Machine-learning estimates, not calculations

Calculations on Ca on Hf's site next to interstitial Be in monoclinic HfO2 (P21/c) with estimated HSE06 (remark: shallow levels aren't counted) yield a transition level above valence band (0/-2) of 4.9 eV. With ML-predicted HSE06, we obtain for Y on Si's site next to interstitial Cl in 3C-SiC (F-43m) a binding energy (positive if they attract) (between neutral defects) of 2.78 eV.